Machine-learning estimates for materials that may not exist (not simulated directly).

With ML-r2SCAN, we obtain for LaZn on 6H-SiC(0001) an interface energy E_int of 1.4 J/m^2.

With ML-r²SCAN+rVV10, we obtain for Sn₂HfS₆ (R3) an average electron effective mass of 0.6 m0.

With ML-GW (G0W0 from r²SCAN), we obtain for SrSeO3 (P21/c) an estimated band gap E_g of 7.1 eV.

Calculations on GePd₉Pt₂ (C2/m) with ML-r2SCAN yield a ΔH_f of -0.1 eV per atom.

With ML-r2SCAN, we obtain for Ru₂Ag₃Ti₄Mg (Cmm2) a ħω_p of 2.8 eV.

Calculations on AlP/Zn0.9375Mg0.0625Se on InP(001) with ML-HSE06 + SOC (remark: this method failed a lab check) yield a valence band lineup (first layer measured from the second layer) of 0.2 eV.

Calculations on SnCu₂Se₂S (Imm2) with ML-r²SCAN+rVV10 yield an elastic shear modulus of 25 GPa.

With ML-r2SCAN, we obtain for NpTa2Co3O12 (Cc) a bulk modulus K of 171 GPa.

Calculations on a Ni-for-Ca substitution in Ca₃SiO (Imma) with ML-HSE06 (remark: further charges may be stable) yield a (+/0) defect level above the top of the valence band of 0.0 eV.

With ML-r²SCAN with HSE06 band edges, we obtain for V₃Ir on SiGe (110) (remark: this method failed a lab check) an n-type Schottky barrier height of 0.7 eV.

With ML-r2SCAN, we obtain for the (010) face of AlLi₅Te₄ (Pmmn) an E_surf of 0.2 J/m^2.

With ML-r2SCAN, we obtain for SrTeO₄ (strontium tellurate) (P2₁/c) a Tr(κ_L)/3 of the isotopically pure material at 300 K (BTE, r2SCAN functional) of 2.4 W/(m K).